Crystal & Theory & Remark & Effective work function [eV] \\
\hline
film of Mg₃Sn on a-ZrO₂ & ML-r2SCAN meta-GGA & a learned potential made the glass; this method failed a lab check & 3.48 \\
crystalline Zr3NbN4 on amorphous SiO2 & ML-r2SCAN meta-GGA & a learned potential made the glass; this method failed a lab check & 3.22 \\
film of crystalline MoTa on a-HfO₂, with 4.5 O/nm² at the interface & ML-r2SCAN meta-GGA & a learned potential made the glass; this method failed a lab check & 4.07 \\
film of CuPt on a-HfSiO₄ & ML-r2SCAN meta-GGA & a learned potential made the glass; this method failed a lab check & 4.99 \\
film of MoY on a-ZrO₂, with 2 O/nm² at the interface & ML-r2SCAN meta-GGA & a learned potential made the glass; this method failed a lab check & 3.52 \\
film of largely disordered La₃Ru on a-HfSiO₄, with 2 O/nm² at the interface & ML-r2SCAN meta-GGA & a learned potential made the glass; this method failed a lab check & 3.58 \\
film of Ba₃Ru on a-Al₂O₃ & ML-r2SCAN meta-GGA & a learned potential made the glass; this method failed a lab check & 3.23 \\
film of TaN on a-ZrO₂, with 2 O/nm² at the interface & ML-r2SCAN meta-GGA & a learned potential made the glass; this method failed a lab check & 4.02 \\
film of Zr₃Si on a-HfO₂, with 2 O/nm² at the interface & ML-r2SCAN meta-GGA & a learned potential made the glass; this method failed a lab check & 3.59 \\
film of ScZn on a-Al₂O₃ & ML-r2SCAN meta-GGA & a learned potential made the glass; this method failed a lab check & 3.52 \\
crystalline Ni3Sn on amorphous Al2O3 with 2 O/nm² between them & ML-r2SCAN meta-GGA & a learned potential made the glass; this method failed a lab check & 4.98 \\
film of Ir₃Cd on a-Al₂O₃ & ML-r2SCAN meta-GGA & a learned potential made the glass; this method failed a lab check & 4.29 \\